Estimates for ideal, clean interfaces

1. Ir(001)/CrB-type TaB(101) stack: ML-estimated r2SCAN+rVV10 (remark: this method has passed no lab check, and failed one on pairs that react) interface separation energy 5.18 J/m^2
2. cubic MgPd(100) deposited on Cu3Au-type HfIr3(100): ML-estimated r2SCAN+rVV10 work of separation per unit area 3.94 J/m^2
3. orthorhombic HfGeTe4(010) deposited on orthorhombic Bi2GeO5(100): ML-estimated r2SCAN+rVV10 work of separation per unit area 0.21 J/m^2
4. trigonal GeO2(01-11) deposited on scheelite-type CaWO4(112): ML-estimated r2SCAN+rVV10 work of separation per unit area 1.16 J/m^2